Estimated by a model fitted to DFT

ML-estimated HSE06 predicts that P in place of one Si atom next to an extra, interstitial H atom in α-quartz SiO2 (remark: shallow levels aren't counted) has a E(0/-2) − E_VBM of 7.21 eV.
ML-predicted HSE06 gives Sn substituting for Si paired with a Sr atom occupying a Si site in β-Si3N4 a binding energy (positive if they attract) (Sn_Si(0) + Sr_Si(+1) → Sn_Si–Sr_Si(+1)) of 0.26 eV.
ML-HSE06 predicts that Li at a site normally held by Sn with substitutional P on the O site as its nearest neighbour in rutile SnO2 has a binding energy (positive if they attract) (between neutral defects) of 6.05 eV.
ML-predicted HSE06 gives S substituting for O beside C in place of one Al atom in α-Al2O3 in R-3c (remark: shallow levels aren't counted) a depth of the -3/-5 level below the CBM of 0.7 eV.